Estimated by a model fitted to DFT

## hexagonal Hf(10-11) grown on tetragonal TiAlN2(110) [rock salt (100)]
ML-estimated r²SCAN+rVV10 results
work of separation: 3.4 J/m²

## cubic FeNi3(110) grown on tetragonal CuInS2(101)
ML-estimated r²SCAN+rVV10 results
remark: this method failed a lab check: work of separation
work of separation: 2.52 J/m²

## cubic FeNi3(100) grown on monazite-type LaVO4(001)
ML-estimated r²SCAN+rVV10 results
remark: this method failed a lab check: work of separation
work of separation: 1.54 J/m²

## cubic Laves phase NdMg2(111) grown on β-MoTe2(001)
ML-estimated r²SCAN+rVV10 results
work of separation: 1.55 J/m²

## hexagonal LiPd(10-10) grown on monoclinic TiS3(001)
ML-estimated r²SCAN+rVV10 results
remark: this method failed a lab check: work of separation
work of separation: 1.43 J/m²

## C49 HfGe2(010) grown on hexagonal LiPd(10-10)
ML-estimated r²SCAN+rVV10 results
work of separation: 2.91 J/m²

## cubic Mo3Ge(100) grown on oP10-CrB4(101)
ML-estimated r²SCAN+rVV10 results
work of separation: 3.81 J/m²

## Pm-3m PdCu3(110) on Im-3m Cr(100)
ML-estimated r²SCAN+rVV10 results
work of separation: 3.68 J/m²